Estimated by a model fitted to DFT

Q: What does estimated HSE06 give for a vacancy of N next to interstitial Na in wurtzite GaN (space group P63mc)?
A: The binding energy (positive if they attract) (v_N(0) + Na_i(+1) → v_N–Na_i(+1)) is 0.54 eV.

Q: What does ML-estimated HSE06 give for substitutional Ti on the W site neighboring F in an interstitial position in 2H-tungsten diselenide?
A: The binding energy (positive if they attract) (Ti_W(0) + F_i(-1) → Ti_W–F_i(-1)) is 0.34 eV.

Task: estimate the surrogate HSE06 result for a substitutional P impurity neighboring Fe in an interstitial position in silicon.
Answer: binding energy (positive if they attract) (P_Si(+1) + Fe_i(0) + e⁻ → P_Si–Fe_i(0)) 0.01 eV

Q: What does ML-estimated HSE06 give for substitutional Cd on the B site neighboring Ni in an interstitial position in h-boron nitride (space group P6$_{3}$/mmc) (remark: shallow levels aren't counted)?
A: The transition level above valence band (0/-1) is 3.72 eV.

Task: estimate the ML-r²SCAN result for diffusion of interstitial Ag in aluminum nitride (+2 charge state).
Answer: migration barrier 1 eV

Task: estimate the ML-estimated HSE06 result for substitutional Mn on the Si site neighboring substitutional S on the C site in 3C-silicon carbide.
Answer: binding energy (positive if they attract) (Mn_Si(0) + S_C(+2) → Mn_Si–S_C(+2)) 0.61 eV

Task: estimate the ML-predicted HSE06 result for substitutional In on the Al site neighboring F in an interstitial position in α-alumina (remark: shallow levels aren't counted).
Answer: transition level above valence band (0/-1) 1.8 eV

Q: What does ML-predicted HSE06 give for substitutional Y on the Zr site neighboring Cu in an interstitial position in m-zirconia?
A: The binding energy (positive if they attract) (between neutral defects) is 4.57 eV.

Task: estimate the ML-estimated HSE06 result for F in an interstitial position neighboring Li in an interstitial position in gallium phosphide.
Answer: binding energy (positive if they attract) (Fermi level at the valence band's top) -0.06 eV

Q: What does estimated HSE06 give for substitutional C on the Zr site neighboring substitutional Sb on the Hf site in ordered Hf$_{0.5}$Zr$_{0.5}$O$_{2}$ (space group Pc) (ordered alloy)?
A: The binding energy (positive if they attract) (between neutral defects) is 0.68 eV.

Q: What does ML-predicted HSE06 give for substitutional N on the O site neighboring Li in an interstitial position in polar orthorhombic hafnium oxide (space group Pca2$_{1}$) (remark: shallow levels aren't counted)?
A: The transition level above valence band (+2/0) is 1.69 eV.

Q: What does ML-estimated HSE06 give for substitutional Cl on the O site neighboring substitutional Fe on the Zn site in zinc oxide?
A: The binding energy (positive if they attract) (between neutral defects) is 0.09 eV.

Q: What does estimated HSE06 give for substitutional Ta on the Si site neighboring a N monovacancy in β-silicon nitride (space group P6$_{3}$/m) (remark: shallow levels aren't counted)?
A: The transition level above valence band (0/-1) is 3.67 eV.

Task: estimate the estimated HSE06 result for Si on Al's site next to Ta on Al's site in zinc-blende AlAs (space group F-43m).
Answer: binding energy (positive if they attract) (Si_Al(+1) + Ta_Al(+2) → Si_Al–Ta_Al(+3)) -0.66 eV

Q: What does ML-HSE06 give for a substitutional P impurity neighboring Cu in an interstitial position in germanium (remark: shallow levels aren't counted)?
A: The transition level above valence band (+2/0) is 0.53 eV.

Task: estimate the ML-HSE06 result for substitutional Se on the O site neighboring Cu in an interstitial position in alpha-quartz silica.
Answer: binding energy (positive if they attract) (Se_O(0) + Cu_i(+1) → Se_O–Cu_i(+1)) 0.48 eV

Task: estimate the surrogate HSE06 result for Fe on Ge's site next to Y on Ge's site in rutile GeO2 (space group P42/mnm) (remark: shallow levels aren't counted).
Answer: transition level above valence band (0/-1) 1.19 eV

Task: estimate the ML-r²SCAN result for the Nb–vacancy pair moving on the C sublattice in diamond-cubic carbon (space group Fd$\bar{3}$m) (+1 charge state).
Answer: migration barrier 9.44 eV

Q: What does estimated HSE06 give for substitutional Li on the Ga site neighboring Ni in an interstitial position in monoclinic gallium oxide?
A: The binding energy (positive if they attract) (Li_Ga(-2) + Ni_i(+1) → Li_Ga–Ni_i(-1)) is 1.72 eV.

Q: What does estimated HSE06 give for Cd on Ga's site next to interstitial N in InGaZnO4 (space group P2/m) (an ordered alloy)?
A: The binding energy (positive if they attract) (Cd_Ga(-1) + N_i(+1) → Cd_Ga–N_i(0)) is 0.67 eV.

Task: estimate the estimated HSE06 result for substitutional Ti on the Mo site neighboring substitutional Ti on the Mo site in 2H-molybdenum disulfide (remark: shallow levels aren't counted).
Answer: transition level above valence band (-2/-3) 1.26 eV

Task: estimate the ML-predicted HSE06 result for substitutional Ga on the P site neighboring substitutional Ge on the In site in indium phosphide.
Answer: binding energy (positive if they attract) (Ga_P(-1) + Ge_In(+1) → Ga_P–Ge_In(0)) 0.83 eV

Task: estimate the estimated HSE06 result for substitutional Ga on the Sn site neighboring substitutional La on the Sn site in cassiterite (tin dioxide).
Answer: binding energy (positive if they attract) (Ga_Sn(0) + La_Sn(0) → Ga_Sn–La_Sn(0)) 1.12 eV

Q: What does surrogate HSE06 give for substitutional Cd on the Mg site neighboring substitutional S on the O site in magnesium oxide?
A: The binding energy (positive if they attract) (Cd_Mg(+1) + S_O(0) → Cd_Mg–S_O(+1)) is 0.54 eV.

Q: What does estimated HSE06 give for diffusion of interstitial Sb in bixbyite scandium oxide (space group Ia$\bar{3}$) (-1 charge state)?
A: The migration barrier is 1.38 eV.

Task: estimate the ML-r²SCAN result for Ru migration by the interstitial mechanism in CdTe (space group F-43m) (zinc-blende, charge +2).
Answer: migration barrier 0.93 eV

Q: What does ML-predicted HSE06 give for substitutional Cl on the O site neighboring Mn in an interstitial position in hexagonal lanthanum oxide (space group P$\bar{3}$m1) (remark: shallow levels aren't counted)?
A: The transition level below conduction band (+6/+5) is 4.62 eV.

Task: estimate the estimated r²SCAN result for the N–vacancy pair moving on the Ag sublattice in silver.
Answer: migration barrier 0.63 eV

Q: What does estimated HSE06 give for substitutional Mg on the In site neighboring Li in an interstitial position in bixbyite indium oxide (space group Ia$\bar{3}$)?
A: The binding energy (positive if they attract) (Fermi level at mid-gap) is 0.64 eV.

Q: What does surrogate HSE06 give for Cu on Ca's site next to interstitial K in CaF2 (space group Fm-3m)?
A: The binding energy (positive if they attract) (Cu_Ca(+1) + K_i(+1) → Cu_Ca–K_i(+2)) is 0.28 eV.

Q: What does ML-predicted HSE06 give for a Be-on-O antisite defect neighboring substitutional N on the O site in wurtzite beryllium oxide?
A: The binding energy (positive if they attract) (Fermi level at the conduction band's bottom) is -1.56 eV.

Q: What does ML-estimated r²SCAN give for diffusion of interstitial Mn in rhombohedral yttrium oxyfluoride (space group R$\bar{3}$m) (+1 charge state)?
A: The migration barrier is 1.33 eV.